Estimates, from a fitted model

# ML-estimated band gap [electron volts]; ML-estimated formation enthalpy [eV/atom]; ML-estimated thermal conductivity [W/(m K)]
calcium barium sulfide Ca$_{0.95}$Ba$_{0.05}$S | 4.43, -2.5, 8.9
Cd$_{1.8}$Sr$_{0.2}$NF | 2.43, -1.0, 2.31
Rb$_{0.8}$H$_{0.2}$Zn$_{2}$BCl$_{2}$O$_{3}$ | 6.30, -2.0, 2.08
aluminum indium antimonide Al$_{0.66}$In$_{0.34}$Sb | 1.35, -0.22, 7.2
In$_{0.01}$Cd$_{0.99}$Sb$_{0.01}$Te$_{0.99}$ | 1.47, -0.49, 3.54
Ca$_{3}$Nd$_{2}$Mo$_{3}$Se$_{3}$O$_{21}$ | 3.60, -2.4, 1.72
potassium zinc copper antimonide K$_{8}$Zn$_{12.62}$Cu$_{5.38}$Sb$_{28}$ | 0.49, -0.24, 3.51
lithium nickel fluoride LiNi$_{2}$F$_{7}$ | 2.06, -2.2, 2.73
Ba$_{3}$Ge$_{4}$As$_{2}$Se$_{14}$ | 1.92, -0.9, 0.60
Mg0.97Cr0.7Ga1.28O4 (Fd-3m) | 3.55, -2.6, 5.7
YbK(TeO$_{4}$)$_{2}$ | 3.44, -1.9, 3.36
Pr$_{3}$SiS$_{2}$N$_{3}$ | 2.44, -1.9, 2.17
Sm$_{4}$Se$_{2.76}$S$_{0.24}$O$_{4}$ (Amm2) | 1.95, -3.0, 2.19
potassium europium vanadium selenide KEuVSe$_{4}$ | 0.82, -1.3, 0.90
Ta0.25Nb2.75N5 | 1.50, -1.0, 7.5
holmium hafnium oxide Ho$_{2}$HfO$_{5}$ | 5.32, -3.9, 4.36
Ca$_{1.84}$Ba$_{0.16}$As$_{2}$O$_{7}$ (P$\bar{1}$) | 4.90, -2.4, 2.61
cesium cadmium mercury sulfide Cs$_{2}$Cd$_{0.19}$Hg$_{5.81}$S$_{7}$ | 1.64, -0.54, 0.476
Ba$_{3}$FeS$_{4}$F (Pnma) | 1.49, -2.2, 1.12
europium beryllium arsenide Eu$_{2}$Be$_{2}$As$_{3}$ | 0.81, -0.9, 3.16
lithium chromium iron sulfide LiCr$_{0.8}$Fe$_{0.2}$S$_{2}$ | 1.05, -1.1, 1.97
scandium iodide | 2.76, -1.4, 1.24
Mg$_{0.38}$Mn$_{0.62}$GeN$_{2}$ | 2.71, -0.56, 9.5
sodium nickel oxide Na$_{0.17}$Ni$_{0.83}$O | 3.56, -1.4, 10.3